# Estimates from a network trained on simulations for possibly hypothetical materials (not calculations)

We ran ML-DFT (r2SCAN) on a (001)-oriented surface of Ni-Ga compound Ni3Ga (I4/mmm) and found that its surface energy is 2.3 J/m².